Estimated by a model fitted to DFT

a SrBi$_{2}$O$_{4}$(100)/cubic CsPbBr$_{3}$(110) junction was studied in estimated r²SCAN+rVV10, where its work of separation equals 0.2 J/m². Within estimated r²SCAN+rVV10, a Zr$_{2}$Ni(101)/cubic GeTe(100) junction (remark: this method failed a lab check: work of separation) is found to have a work of separation of 2.9 J/m². Within estimated r²SCAN+rVV10, the interface between Ca(111) and V-terminated A15-structured V$_{3}$Si(001) (remark: this method has passed no lab check, and failed one on pairs that react) is found to have a work of separation of 2.1 J/m². Within estimated r²SCAN+rVV10, P63/m Ti3Se4(10-10) on Pnma ThS2(011) (remark: this method failed a lab check: work of separation) is found to have a work of separation of 1.1 J/m². Pm-3m HfRu(110) on Fm-3m BaSe(100) was studied in estimated r²SCAN+rVV10 (remark: this method failed a lab check: work of separation), where its work of separation equals 1.3 J/m². Within estimated r²SCAN+rVV10, a VH$_{2}$(111)/GaAs(111)A junction (remark: this method failed a lab check: work of separation) is found to have a work of separation of 0.9 J/m². Within estimated r²SCAN+rVV10, Fm-3m ScSb(100) on Fm-3m Ni(111) is found to have a work of separation of 2.7 J/m². Within estimated r²SCAN+rVV10, a cubic GaN(100)/LuN(100) junction is found to have a work of separation of 2.5 J/m². Within estimated r²SCAN+rVV10, the interface between Cu$_{3}$Au(111) and V-terminated 211 MAX-structured V$_{2}$AlC(0001) (remark: this method has passed no lab check, and failed one on pairs that react) is found to have a work of separation of 4.1 J/m². Within estimated r²SCAN+rVV10, I4/mcm W5Si3(110) on R-3m RbTbSe2(10-11) (remark: this method failed a lab check: work of separation) is found to have a work of separation of 1.1 J/m². a CrB$_{4}$(100)/Bi$_{2}$GeO$_{5}$(110) junction was studied in estimated r²SCAN+rVV10 (remark: this method failed a lab check: work of separation), where its work of separation equals 3.2 J/m². I4/mmm ZrH2(101) on Im-3 IrAs3(100) was studied in estimated r²SCAN+rVV10 (remark: this method failed a lab check: work of separation), where its work of separation equals 1.8 J/m². a HfC(100)/TmIn$_{3}$(111) junction was studied in estimated r²SCAN+rVV10, where its work of separation equals 1.7 J/m². Within estimated r²SCAN+rVV10, a ScAl$_{3}$(110)/TaC(100) junction is found to have a work of separation of 1.9 J/m². P63/m Nb3Te4(10-10) on I-4 Cu2ZnSnS4(001) was studied in estimated r²SCAN+rVV10 (remark: this method failed a lab check: work of separation), where its work of separation equals 1 J/m². a CuCl(100)/K$_{2}$HgO$_{2}$(001) junction was studied in estimated r²SCAN+rVV10, where its work of separation equals 0.5 J/m². a SnO(001)/PbSe(111) junction was studied in estimated r²SCAN+rVV10, where its work of separation equals 0.3 J/m². Within estimated r²SCAN+rVV10, the interface between CoAl(110) and rock salt-structured VC(001) (remark: this method has passed no lab check, and failed one on pairs that react) is found to have a work of separation of 2.8 J/m². a NdSe$_{2}$(100)/RuSe$_{2}$(100) junction was studied in estimated r²SCAN+rVV10, where its work of separation equals 1.2 J/m². Within estimated r²SCAN+rVV10, the interface between Zr(0001) and In$_{2}$O$_{3}$(01$\bar{1}$2) (corundum type) (remark: this method failed a lab check: a work of adhesion's change between two substrates) is found to have a work of separation of 4.6 J/m². the interface between Sc(0001) and BaO-terminated cubic perovskite-structured BaSnO$_{3}$(001) was studied in estimated r²SCAN+rVV10 (remark: this method failed a lab check: a work of adhesion's change between two substrates), where its work of separation equals 1.5 J/m². Within estimated r²SCAN+rVV10, the interface between Ca(111) and scheelite-structured CaMoO$_{4}$(001) (remark: this method failed a lab check: a work of adhesion's change between two substrates) is found to have a work of separation of 1.2 J/m². a film of NbAu2(10-10) on Cs2PtCl6(111) was studied in estimated r²SCAN+rVV10 (remark: this method failed a lab check: work of separation), where its work of separation equals 1.6 J/m². Within estimated r²SCAN+rVV10, an Y$_{6}$WO$_{12}$(01$\bar{1}$2)/NaF(100) junction is found to have a work of separation of 0.7 J/m². a TaAs$_{2}$(20$\bar{1}$)/Cr$_{3}$C$_{2}$(101) junction was studied in estimated r²SCAN+rVV10, where its work of separation equals 3 J/m². a PtSb(10$\bar{1}$1)/Zr(10$\bar{1}$0) junction was studied in estimated r²SCAN+rVV10, where its work of separation equals 3.8 J/m². Within estimated r²SCAN+rVV10, Ca(111) on MoC(10−10) (tungsten carbide structure) (remark: this method has passed no lab check, and failed one on pairs that react) is found to have a work of separation of 3 J/m². Within estimated r²SCAN+rVV10, Pm-3m SrHg(111) on Fd-3m LaRu2(111) is found to have a work of separation of 2 J/m². a HoTe(100)/LaRh$_{2}$(100) junction was studied in estimated r²SCAN+rVV10, where its work of separation equals 2.1 J/m². Within estimated r²SCAN+rVV10, a MoSe$_{2}$(0001)/AgScSe$_{2}$(0001) junction is found to have a work of separation of 0.6 J/m². a cubic NbN(100)/ThNi$_{2}$(10$\bar{1}$0) junction was studied in estimated r²SCAN+rVV10, where its work of separation equals 2.9 J/m². P42/nmc ZrO2(001) on R-3m GeSb2Te4(0001) was studied in estimated r²SCAN+rVV10, where its work of separation equals 0.3 J/m².